Values estimated by a neural network for materials that may not exist (not calculations)

We ran ML-r2SCAN+rVV10 on P-3m1 Ta2C(0001) on P-3m1 Ge2Sb2Te5(0001) (remark: this method failed a lab check) and found that its work of separation is 2.23 J/m².